A fitted model's guesses for possibly hypothetical materials

ML-DFT-r2SCAN run on OsMo–Al2O3 interface (remark: a learned potential made the glass; this method failed a lab check) finished: metal gate effective work function = 4.2 eV
ML-r2SCAN+rVV10 run on C4H12I4PtS2 [P21/c] finished: effective mass of holes = 2.6 m0